Properties predicted by machine learning for known or invented materials (not calculations)

We ran ML-r2SCAN+rVV10 on the (21-31) surface of BaTe7P12 (R-3) and found that its E_surf is 0.36 J/m².

When a-Al0.38La0.39Si0.23O0.911N0.469 is calculated with an ML model of a learned potential, the density ρ is 4.56 g/cm^3.